# Learned estimates of DFT results (not calculations)

Crystal; Symmetry; Theory; Formation energy [eV/atom]
IrNi5Hf2; No. 55; ML-r2SCAN meta-GGA; -0.5
Al7GaIn24N32; No. 1; ML-r2SCANh; -0.4
Mn2Sr2KSi4O14; No. 5; ML-r2SCAN+U; -2.9
Mn2CrGe3O9; No. 15; ML-HSE06 hybrid DFT; -1.9
Hf6BaCsN9; No. 1; ML-r2SCANh; -1.7
Be4B6O12S; No. 186; ML-r2SCAN meta-GGA; -2.6
PbBiCuFe4MgO12; No. 63; ML-r2SCAN+U+rVV10; -1.5
GeSiTe3; No. 160; ML-DFT (PBEsol); 0.0
Au7Ga3MgHf4Y; No. 148; ML-r2SCAN meta-GGA; -0.6
Zr2LuSb3; No. 148; ML-r2SCAN meta-GGA; -0.9
NaBeScB2O6; No. 148; ML-r2SCAN meta-GGA; -2.9
RhPt4Ru10PdTa4; No. 160; ML-r2SCAN meta-GGA; -0.3